Al3Yb in P4/mmm / ML-r2SCAN / ε″ (interband, 5 eV) 6.56
Nd4C2SbP in P-6m2 / ML-r2SCAN / ε″ (interband, 5 eV) 7.83
LaNiGaC in P4/nmm / ML-r2SCAN / ε″ (interband, 5 eV) 6.96
LaMg4Zn2 in Cmmm / ML-r2SCAN / ε″ (interband, 5 eV) 3.10